Machine-learning estimates, not calculations

Within ML-r2SCAN+rVV10, a cubic YNiSb(110)/tetragonal ZnGeAs$_2$(110) stack is found to have a work of separation of 1.57 J/m². Within ML-r2SCAN+rVV10, a cubic ThTe(110)/cubic YbIn(111) stack is found to have a work of separation of 1.53 J/m². Within ML-r2SCAN+rVV10, a trigonal Sc$_2$C(01-11)/cubic PbSe(110) stack (remark: this method failed a lab check: work of separation) is found to have a work of separation of 1.8 J/m². Within ML-r2SCAN+rVV10, a rhombohedral Pd$_{20}$Te$_7$(01-12)/orthorhombic BiTi$_8$O$_7$(010) stack is found to have a work of separation of 2.08 J/m². Within ML-r2SCAN+rVV10, Fm-3m Au(111) on Fm-3m Ni(110) is found to have a work of separation of 3.25 J/m². Within ML-r2SCAN+rVV10, a hexagonal Be(10-10)/orthorhombic Ir$_2$Si(100) stack is found to have a work of separation of 5 J/m². Within ML-r2SCAN+rVV10, a cubic Co$_2$FeAl(111)/cubic VN(100) stack is found to have a work of separation of 3.55 J/m². Within ML-r2SCAN+rVV10, a cubic ErAuSn(110)/cubic GaN(110) stack is found to have a work of separation of 2.23 J/m².